Machine-learning estimates, not calculations

At the surrogate HSE06 level, one Ga atom in place of a host N atom in the first coordination shell of the Y_Si substitutional defect in orthorhombic Si2N2O shows a complex binding energy, Ga_N(+1) + Y_Si(-1) → Ga_N–Y_Si(0) of 1.79 eV. According to estimated HSE06, Ga on O's site next to interstitial C in ceria (CeO2) (space group Fm-3m) (remark: shallow levels aren't counted) has a +7/+5 thermodynamic level below the CBM of 2.04 eV. At the estimated HSE06 level, Ba on Hf's site next to a vacancy of Hf in HfO2 (space group Pca21) shows a neutral binding energy of 2.39 eV. According to surrogate HSE06, the Sn-on-C substitution immediately neighbouring Cl at an interstitial site in diamond has an association energy for Sn_C(0) + Cl_i(-1) → Sn_C–Cl_i(-1) of 0.91 eV. According to surrogate HSE06, a complex of Ti occupying one Be site and the N-on-O substitution at nearest-neighbour separation in wurtzite BeO (remark: shallow levels aren't counted) has a ε(+2/+1) − E_V of 0.24 eV. According to ML-r2SCAN, the +2 state of Ru_i in ZrO2 (tetragonal) has a migration energy of 2.89 eV. According to ML-predicted HSE06, C occupying one S site adjacent to a single Al atom replacing W in 2H-WS2 (space group P63/mmc) (remark: shallow levels aren't counted) has a transition level above valence band (-1/-2) of 0.83 eV. At the surrogate HSE06 level, the first-neighbour pair formed by an interstitial Be atom and one N atom in an interstitial position in wurtzite AlN (space group P63mc) (remark: shallow levels aren't counted) shows a +2/+1 charge-state transition energy above the VBM of 0.86 eV. At the ML-estimated HSE06 level, substitutional Ca on the Zn site in the first coordination shell of substitutional Ag on the Zn site in wurtzite ZnO (remark: shallow levels aren't counted) shows an energy of the 0/-1 transition above the valence band top of 1.2 eV. According to ML-HSE06, interstitial P diffusion in Ge (space group Fd-3m) (diamond-cubic, charge 0) has a hopping barrier for long-range diffusion of 0.5 eV. At the ML-HSE06 level, the Ag_Ga-Se_N complex in alpha-GaN shows a binding energy for Ag_Ga(0) + Se_N(+1) → Ag_Ga–Se_N(+1) of 0.55 eV. According to estimated HSE06, F in place of one O atom beside substitutional As on the O sublattice in α-quartz SiO2 has a pair binding energy for a Fermi level at the conduction band's bottom of 0.18 eV. According to ML-HSE06, a single F interstitial immediately neighbouring Be on the Ti sublattice in rutile TiO2 (remark: shallow levels aren't counted) has a location of ε(-1/-3) above the valence band edge of 1.04 eV. According to ML-predicted HSE06, F on N's site next to La on B's site in cubic BN (remark: shallow levels aren't counted) has a -1/-2 level relative to the VBM of 5.28 eV. According to ML-predicted HSE06, the Sr-on-Si substitution immediately neighbouring an extra Cu atom between lattice sites in zinc-blende SiC has a binding energy of the complex formed via Sr_Si(0) + Cu_i(+1) → Sr_Si–Cu_i(+1) of 0.89 eV. According to ML-HSE06, In on Sn's site next to Na on Sn's site in litharge-type SnO has a binding energy of the complex formed via In_Sn(-1) + Na_Sn(-1) → In_Sn–Na_Sn(-2) of -0.25 eV.